Surrogate-model predictions

compound & symmetry & system & functional & binding energy (positive if they attract) (Ga_Si(-1) + Na_i(+1) → Ga_Si–Na_i(0)) [eV] \\
\hline
4H-SiC & P63mc & Ga replacing a Si atom next to interstitial Na & ML-HSE06 & 0.67 \\